Formula  Method  Unrelaxed work of separation W$_{sep}$ [J m⁻²]
monolayer GeS in contact with CoSi$_2$(111)  ML-r²SCAN+rVV10  1.18
monolayer PtSe$_2$ in contact with Cr(110)  ML-r²SCAN+rVV10  2.25
monolayer WSSe (S side down) in contact with Cu(110)  ML-r²SCAN+rVV10  1.00
monolayer WSi$_2$N$_4$ in contact with NbC(100)  ML-r²SCAN+rVV10  0.43
monolayer MoSSe (S side down) in contact with ZrC(100)  ML-r²SCAN+rVV10  0.64
monolayer InSe on Ru(10-11)  ML-r²SCAN+rVV10  3.56
monolayer WS$_2$ in contact with Nb$_2$CS$_2$  ML-r²SCAN+rVV10  0.33
monolayer phosphorene on V(110)  ML-r²SCAN+rVV10  5.73
monolayer α-In$_2$Se$_3$ (tetrahedral In down) in contact with Mo(110)  ML-r²SCAN+rVV10  5.17
monolayer WSe$_2$ in contact with Au(110)  ML-r²SCAN+rVV10  0.75
monolayer BiOCl on TaC(100)  ML-r²SCAN+rVV10  0.48
monolayer PtS2 on Re(10-10)  ML-r²SCAN+rVV10  4.49
monolayer phosphorene in contact with NbSe$_2$  ML-r²SCAN+rVV10  0.31
monolayer HfS$_2$ in contact with Bi(0001)  ML-r²SCAN+rVV10  0.29
monolayer HfS2 on Ta(100)  ML-r²SCAN+rVV10  2.90
monolayer WSi$_2$N$_4$ in contact with TaC(100)  ML-r²SCAN+rVV10  0.44